Machine-learning estimates, not calculations

* Pm-3m SrTiO3(110) on Fm-3m K2PdCl6(110): ML-r2SCAN+rVV10 work of separation (WoS) 0.43 J/m^2
* SrVO3(110)–Fe(110) interface: ML-r2SCAN+rVV10 (remark: this method has passed no lab check, and failed one on pairs that react) interfacial cleavage energy 1.81 J/m^2
* TiAl-terminated Ti3AlN(111)–Tl(0001) interface: ML-r2SCAN+rVV10 (remark: this method has passed no lab check, and failed one on pairs that react) interfacial cleavage energy 1.85 J/m^2
* hexagonal Zr5Si3(10-10) on a cubic BaO(100) substrate: ML-r2SCAN+rVV10 (remark: this method failed a lab check: work of separation) work of separation (WoS) 1.69 J/m^2
* tetragonal TiAl(001) on a fcc Pt(100) substrate: ML-r2SCAN+rVV10 work of separation (WoS) 7.51 J/m^2
* Pm-3m TbZn(110) on I4/mmm KAgO(101): ML-r2SCAN+rVV10 (remark: this method failed a lab check: work of separation) work of separation (WoS) 1.19 J/m^2
* cubic Laves phase ScNi2(111) on a hexagonal Pm(0001) substrate: ML-r2SCAN+rVV10 work of separation (WoS) 3.24 J/m^2
* P4/mmm FePd(001) on P-4m2 InGaSb2(001) [zincblende (100)]: ML-r2SCAN+rVV10 (remark: this method failed a lab check: work of separation) work of separation (WoS) 2.66 J/m^2
* CsCl-type HoHg(110) on a rhombohedral Ti2O3(0001) substrate: ML-r2SCAN+rVV10 work of separation (WoS) 2.46 J/m^2
* bcc Mo(110) on a fluorite ThO2(110) substrate: ML-r2SCAN+rVV10 (remark: this method failed a lab check: work of separation) work of separation (WoS) 1.3 J/m^2
* tetragonal CdSnAs2(100) on a cubic CsAu(100) substrate: ML-r2SCAN+rVV10 work of separation (WoS) 1.01 J/m^2
* Y(0001) on SiC(11−20) (4H structure): ML-r2SCAN+rVV10 (remark: this method failed its lab check) interfacial cleavage energy 3.34 J/m^2
* cubic LaS(100) on an orthorhombic OsP2(101) substrate: ML-r2SCAN+rVV10 (remark: this method failed a lab check: work of separation) work of separation (WoS) 2.32 J/m^2
* P63/mmc Tb(0001) on R-3m RbNdSe2(10-14): ML-r2SCAN+rVV10 (remark: this method failed a lab check: work of separation) work of separation (WoS) 1.21 J/m^2
* cubic ZnS(100) on a hexagonal GaN(10-10) substrate: ML-r2SCAN+rVV10 work of separation (WoS) 1.2 J/m^2
* TiSi2(010) (Cmcm) on a cubic Y2Ti2O7(100) substrate: ML-r2SCAN+rVV10 (remark: this method failed a lab check: work of separation) work of separation (WoS) 1.62 J/m^2